Machine-learning estimates, not calculations

[estimated r²SCAN+rVV10] TbZn(100) [Pm-3m]/Ta2N(11-2-1) [P-31m] interface: work of separation = 3.34 J/m²
[estimated r²SCAN+rVV10] ThO2(110) with an Y(0001) overlayer (remark: this method failed a lab check: a work of adhesion's change between two substrates): work of separation = 1.61 J/m²
[estimated r²SCAN+rVV10] TiSi2(001) [Cmcm]/PdTe(10-10) [P63/mmc] interface: work of separation = 1.75 J/m²
[estimated r²SCAN+rVV10] RuB2(001) [Pmmn]/Al(111) [Fm-3m] interface: work of separation = 4.11 J/m²
[estimated r²SCAN+rVV10] LaPt2(110) [Fd-3m]/Rh2P(110) [Fm-3m] interface: work of separation = 2.96 J/m²
[estimated r²SCAN+rVV10] VB(001) [Cmcm]/NiGe(011) [Pnma] interface: work of separation = 3.16 J/m²
[estimated r²SCAN+rVV10] Yb(110) [Fm-3m]/FeAs2(010) [Pnnm] interface (remark: this method failed a lab check: work of separation): work of separation = 2.35 J/m²
[estimated r²SCAN+rVV10] Hf3Al3C5(0001) [P63/mmc]/YZn(111) [Pm-3m] interface: work of separation = 2.84 J/m²